ML-DFT (r2SCAN) predicts that NbNi4In (Cmce) has an estimated electronic band gap of 0.0 eV. ML-DFT (r2SCAN) predicts that the As impurity in Ir at T = 450 K has a grain boundary segregation free energy of -1.2 eV.